Mg3Cu4Al [P4/mmm] | ML-r2SCAN | ΘD: 425 K
Ag5B3Mg2Zn3 [Pmm2, orthorhombic] | ML-r2SCAN | ΘD: 333 K
BeFe8Ga7H8Mn16 [P4mm, tetragonal] | ML-r2SCAN | ΘD: 445 K
Sc2SnTi [Cmcm, orthorhombic] | ML-r2SCAN | ΘD: 357 K
ErHOSe [P2_13, cubic] | ML-r2SCAN+rVV10 | ΘD: 315 K
Mn3O14Se4Sr [P-4, tetragonal] | ML-r2SCAN+U | ΘD: 333 K
MgRuZn6 [C2/m, monoclinic] | ML-r2SCAN | ΘD: 341 K
AgCaP [Pnma, orthorhombic] | ML-r2SCAN | ΘD: 360 K
Mo3O12Sc2 [P2/c, monoclinic] | ML-r2SCAN | ΘD: 424 K
As11Ge3Li15Ni14 [C2/c, monoclinic] | ML-r2SCAN | ΘD: 389 K
Ag3LaMg3SiZn2 [P6_3/mmc, hexagonal] | ML-r2SCAN | ΘD: 293 K
La5SnZn4 [P4/mmm, tetragonal] | ML-r2SCAN | ΘD: 212 K
RhWZr6 [I4/mmm, tetragonal] | ML-r2SCAN | ΘD: 285 K
ZrCuIn [Cmcm] | ML-r2SCAN | ΘD: 317 K
KSbF6 [R-3] | ML-r2SCAN | ΘD: 225 K
CaLaZn [P-62m, hexagonal] | ML-r2SCAN | ΘD: 193 K
C6Nb2Ta2Y [Cmmm, orthorhombic] | ML-r2SCAN | ΘD: 622 K
Ca2Ge2La2N [C2/c, monoclinic] | ML-r2SCAN | ΘD: 306 K
Au2Ge2Sr3 [C2/m, monoclinic] | ML-r2SCAN | ΘD: 201 K
B6PtIn [Pm-3] | ML-r2SCAN | ΘD: 538 K
TbReCo [Cmcm] | ML-r2SCAN | ΘD: 261 K
Al5CuMn4 [P4/mmm, tetragonal] | ML-r2SCAN | ΘD: 535 K
TeZr [P4/nmm, tetragonal] | ML-r2SCAN+rVV10 | ΘD: 255 K
ordered Hf0.5Ti0.5FeMgGa [Cm, monoclinic] | ML-r2SCAN | ΘD: 373 K
Ca4GeS5 [I4] | ML-r2SCAN+rVV10 | ΘD: 419 K
Ag3S8Sc3Zr [R-3m, rhombohedral] | ML-r2SCAN | ΘD: 234 K
SeSr6Te5 [C2/m, monoclinic] | ML-r2SCAN+rVV10 | ΘD: 225 K
In4Y [Imma, orthorhombic] | ML-r2SCAN | ΘD: 189 K
Al2CrLi2Mn2W [P-4m2, tetragonal] | ML-r2SCAN | ΘD: 453 K
AsAu3Bi2 [Pm, monoclinic] | ML-r2SCAN | ΘD: 136 K
CuIn2Te4 [C2/m, monoclinic] | ML-r2SCAN+rVV10 | ΘD: 166 K
Bi2Ca5 [C2/c, monoclinic] | ML-r2SCAN | ΘD: 192 K